Approximate values: calculated results with some random noise added.

Here the energy of an interstitial at the interface relative to the main interface site for Cl in an interfacial interstitial site of the Si₀.₅Ge₀.₅/Si(001) heterostructure (1.69×10¹⁴ cm⁻²) (remark: the alloy is an ordered stand-in) is given by approximate hybrid DFT (HSE06) as 0.07 eV.
Property: energy of an interstitial at the interface relative to the main interface site; system: Cu in an interfacial interstitial site of the GaAs/Ge(001) heterostructure (1.55×10¹⁴ cm⁻²) (remark: another sort of site lies lower); approximate hybrid DFT (HSE06) value: about 0.0 eV.
Modelling the In₀.₂₅Ga₀.₇₅N/GaN(0001) heterojunction with an interfacial Cl interstitial (2.85×10¹⁴ cm⁻²) with approximate DFT (r2SCAN), one finds that the energy difference, bulk interstitial in In₀.₂₅Ga₀.₇₅N minus principal interface site is about 0.34 eV.
In this work, the energy on the Ga site in the eighth atomic layer of GaAs relative to the main interface site for the B-on-Al or B-on-Ga substitutional defect at the interface of Al₀.₅Ga₀.₅As on (001) GaAs (1.56×10¹⁴ cm⁻²) at the approximate DFT (r2SCAN) level is about 0.04 eV.
For interfacial As-site S in the Al₀.₂₅Ga₀.₇₅As/GaAs(001) heterostructure (1.56×10¹⁴ cm⁻²), we find the approximate hybrid DFT (HSE06) energy difference ΔE (As site in the bulk-like region of Al₀.₂₅Ga₀.₇₅As minus main interfacial site) to be about -0.02 eV.
For Te substituting for Ge at the interface between GaAs and the Ge(110) substrate (1.46×10¹⁴ cm⁻²), the approximate hybrid DFT (HSE06) total energy with the impurity replacing Ge in the interior of Ge minus that with it at the main interface site is 0.29 eV.
Here the energy difference ΔE (Si site in the bulk-like region of Si₀.₅Ge₀.₅ minus main interfacial site) for tin replacing germanium or silicon at the interface of Si₀.₅Ge₀.₅ grown on (001)-oriented germanium (1.55×10¹⁴ cm⁻²) (remark: the alloy is an ordered stand-in) is given by approximate hybrid DFT (HSE06) as about 0.0 eV.
The approximate DFT (r2SCAN) number for the total energy with the impurity replacing Si in the interior of Si minus that with it at the main interface site of C in place of Ge or Si at the interface of Ge on Si(110) (1.59×10¹⁴ per cm²) is 0.07 eV.
With the approximate DFT (r2SCAN) functional, the total energy with the impurity replacing Si in the interior of Si minus that with it at the main interface site for Sb in place of Si at the interface of GaP on Si(001) (1.69×10¹⁴ per cm²) works out to -0.07 eV.
When B in place of Al or In at the interface of In0.5Al0.5As on InP(001) (1.43×10¹⁴ per cm²) is treated with approximate hybrid DFT (HSE06), the energy difference ΔE (Al site in the bulk-like region of In₀.₅Al₀.₅As minus main interfacial site) is about 0.15 eV.
